Estimates from a network trained on simulations for possibly hypothetical materials

Task: estimate the ML-r2SCAN with HSE06 band edges result for the Cd2SeTe(110)–ZrCr2 interface (remark: this method failed a lab check).
Answer: Schottky barrier Φ_n -0.27 eV

Task: estimate the ML-r2SCAN result for Zr2CoNi intermetallic [P-1].
Answer: Drude plasma frequency 2.75 eV

Task: estimate the ML-r2SCAN+rVV10 result for SrHg(111) grown on WS2(0001) (remark: this method failed a lab check).
Answer: work of separation (WoS) 0.72 J m-2

Q: What does ML-r2SCAN+rVV10 give for Ag2CuPO4 [P21/c]?
A: The estimated band-gap energy is 0.51 eV.

Task: estimate the ML-r2SCAN+rVV10 result for the (20-1) surface of YIn3S6 [P21/m].
Answer: ionization energy 6.39 eV

Task: estimate the ML-HSE06 result for Ni5O8 [P4332].
Answer: estimated band-gap energy 2.11 eV

Task: estimate the ML-r2SCAN+U result for SrCo2O4 [P21/m].
Answer: estimated band-gap energy 2.25 eV

Task: estimate the ML-r2SCAN result for amorphous 40.2Al2O3-42.5SiO2-17.3Ta2O5 (mol%) (remark: a learned potential made the glass).
Answer: estimated band gap (tail states included) 3.85 eV

Q: What does ML-r2SCAN+rVV10 with HSE06 band edges give for an YRh2(100) contact on TiO2(112) [I4_1/amd] (remark: this method failed a lab check)?
A: The Schottky barrier Φ_n is 0.22 eV.

Q: What does ML-r2SCAN+U give for the (10-1) surface of Mn16NiSi15O48 [P1]?
A: The surface formation energy is 0.89 J m-2.

Q: What does ML-r2SCAN give for Sb3V5O20 [P4]?
A: The electronic part of the relative permittivity at the r²SCAN level is 4.62.

Task: estimate the ML-r2SCAN+rVV10 result for Mn2Au(001) grown on Cu(110), fit 4 (remark: this method failed a lab check).
Answer: work of separation (WoS) 3.07 J m-2

Task: estimate the ML-r2SCAN with HSE06's shift result for amorphous 74.5Al2O3-7.3B2O3-10.9WO3-7.3GeO2 (mol%) (remark: a learned potential made the glass; this method failed a lab check).
Answer: estimated Tauc bandgap E_g 4.71 eV

Task: estimate the ML-r2SCAN result for the (113) surface plane of cerium copper silicide CeCu6Si2 [P4/mmm].
Answer: adsorption energy of H2O calculated with the r²SCAN functional -0.78 eV

Q: What does ML-r2SCAN+rVV10 with HSE06 band edges give for Tl(0001) on YF3(010) (β-YF3 structure)?
A: The Schottky barrier Φ_n is 3.11 eV.

Task: estimate the ML-r2SCAN with hybrid band edges result for Si with an amorphous Si0.9Al0.1N1.3 overlayer (remark: a learned potential made the glass; this method failed a lab check).
Answer: ΔE_c (Si0.9Al0.1N1.3 minus Si) 1.57 eV